Surrogate-model predictions for known or invented materials (not first-principles results)

ML-HSE gives AsMo(SO4)2 in C2/m a n$_{max}$ − n$_{min}$ of 0.111.